These calculated values have been blurred a little, so none is exact

zinc(II) oxide (ZnO), Ga_Zn-F_O pair; approximate HSE; binding energy of the complex (positive = bound) for neutral pair from neutral constituents -1.62 eV
hexagonal boron nitride, H_i-Mg_B pair; approximate HSE; E(2-/0) - E_VBM 4.99 eV